Values estimated by a neural network for possibly hypothetical materials:

We ran ML-HSE06 on Mn2Si13C11N4 in Cmc2_1, orthorhombic and found that its estimated Eg is 3.0 eV. When K4FeSb3S8 in Imm2 is calculated with ML-HSE06 with spin-orbit coupling, the estimated Eg is 1.7 eV. When Mg(HSeO3)2·4H2O in C2/c, monoclinic is calculated with ML-HSE06, the estimated Eg is 6.5 eV. We ran ML-HSE06 on Co5Mn3O16 in Cm, monoclinic and found that its estimated Eg is 2.2 eV. We ran ML-HSE06 on MgBe4Se3S2 in P-1, triclinic and found that its estimated Eg is 3.8 eV. We ran ML-DD-r²SCANH on BaSr3Mg2Sb4 in C2 and found that its estimated Eg is 1.4 eV. When MgCoBe2Te4 in P2_1, monoclinic is calculated with ML-HSE06, the estimated Eg is 2.2 eV. When K13CaH6Cl6F3 in Cmc21 is calculated with ML-HSE06, the estimated Eg is 5.1 eV. We ran ML-DD-r²SCANH with spin-orbit coupling on Ag2CdPbS4 in Pna2_1, orthorhombic and found that its estimated Eg is 0.9 eV. When Zn4MnTe4Se in Pm is calculated with ML-DD-r²SCANH with spin-orbit coupling, the estimated Eg is 2.4 eV. We ran ML-HSE06 on Ag2AlSnS4 in I-4, tetragonal and found that its estimated Eg is 0.0 eV. We ran ML-G0W0 with spin-orbit coupling on Ge2SeSO10 in R-3, rhombohedral and found that its estimated Eg is 4.8 eV. When Pt3AuO6 in Cmmm, orthorhombic is calculated with ML-HSE06, the estimated Eg is 0.1 eV. We ran ML-HSE06 on AlRhZrO5 in P63mc and found that its estimated Eg is 3.3 eV. When Na2Hg2OsO6 in C2/m, monoclinic is calculated with ML-HSE06, the estimated Eg is 1.7 eV. We ran ML-HSE06 on Cu3Hg4B3Pb2Se12 in I-4, tetragonal and found that its estimated Eg is 0.8 eV. We ran ML-HSE06 on ZnScHfN3 in C2/m, monoclinic and found that its estimated Eg is 1.8 eV. We ran ML-HSE06 on KZnAgPCl10 in C222, orthorhombic and found that its estimated Eg is 1.6 eV. When ZnLu2Se4 in Pnma, orthorhombic is calculated with ML-HSE06, the estimated Eg is 2.6 eV. We ran ML-HSE06 on K3Tl3MgBr8 in R-3m, rhombohedral and found that its estimated Eg is 4.1 eV. We ran ML-HSE06 on Ca2ZnWO6 in C2/m, monoclinic and found that its estimated Eg is 4.5 eV. We ran ML-GW (G0W0 from r²SCAN) on MnSiC2 in Pna2_1, orthorhombic and found that its estimated Eg is 1.0 eV. When rock-salt BaPo is calculated with ML-HSE06, the estimated Eg is 2.1 eV. We ran ML-HSE06 on Be5BO5N in P3m1, trigonal and found that its estimated Eg is 8.3 eV. When Zr2Si2SbSe in P4/nmm is calculated with ML-HSE06, the estimated Eg is 0.0 eV. We ran ML-HSE06 on TlIn6O9F3 in P1, triclinic and found that its estimated Eg is 2.2 eV. We ran ML-HSE06 on SrZnPBr in R-3m, rhombohedral and found that its estimated Eg is 1.7 eV. When Sc4Ti9Zn2S11O9 in P2_1/m, monoclinic is calculated with ML-HSE06, the estimated Eg is 0.8 eV. When MnPtTeO6 in P4_2nm, tetragonal is calculated with ML-HSE06, the estimated Eg is 1.5 eV. We ran ML-HSE06 on ZnNi2RuC in P4/mmm and found that its estimated Eg is 0.0 eV. When K6UMo4O18 in P-1, triclinic is calculated with ML-HSE06, the estimated Eg is 4.3 eV. When MgSi4C3N2 in I-4m2 is calculated with ML-HSE06, the estimated Eg is 2.5 eV.